Estimates for ideal, clean interfaces

ML-r2SCAN+rVV10 run on Fm-3m K2O(110) on F-43m CdTe(100) finished: ideal work of separation = 0.8 J m-2
ML-r2SCAN+rVV10 run on RuAl(110)/ZrSiO4(100) interface (remark: this method failed a lab check: a work of adhesion's change between two substrates) finished: ideal work of separation = 1.1 J m-2
ML-r2SCAN+rVV10 run on V6Si5(010) (Ibam)/YMg(100) (Pm-3m) interface finished: ideal work of separation = 3.1 J m-2
ML-r2SCAN+rVV10 run on Li(110) (Im-3m)/TiB(001) (Pnma) interface finished: ideal work of separation = 2.6 J m-2
ML-r2SCAN+rVV10 run on BP(110) (F-43m)/Mg2Si(110) (Fm-3m) interface finished: ideal work of separation = 1.6 J m-2
ML-r2SCAN+rVV10 run on SrMg(110) (Pm-3m)/Nb3Pt(110) (Pm-3n) interface finished: ideal work of separation = 2.8 J m-2
ML-r2SCAN+rVV10 run on SrPd5(10-10) (P6/mmm)/In(110) (I4/mmm) interface finished: ideal work of separation = 3.4 J m-2
ML-r2SCAN+rVV10 run on P63/mmc La(0001) on Pnnm RuAs2(101) (remark: this method failed a lab check: work of separation) finished: ideal work of separation = 3.1 J m-2
ML-r2SCAN+rVV10 run on Pm-3m ZrRu(110) on P63/mmc BaNiO3(11-20) (remark: this method failed a lab check: work of separation) finished: ideal work of separation = 4.8 J m-2
ML-r2SCAN+rVV10 run on InTe(111) (Fm-3m)/MgPd(110) (Pm-3m) interface finished: ideal work of separation = 1.4 J m-2
ML-r2SCAN+rVV10 run on Rh(100) (Fm-3m)/K3Bi(10-10) (P6_3/mmc) interface (remark: this method failed a lab check: work of separation) finished: ideal work of separation = 1.5 J m-2
ML-r2SCAN+rVV10 run on Ni(100) (Fm-3m)/ZnSe2(110) (Pa-3) interface (remark: this method failed a lab check: work of separation) finished: ideal work of separation = 2.5 J m-2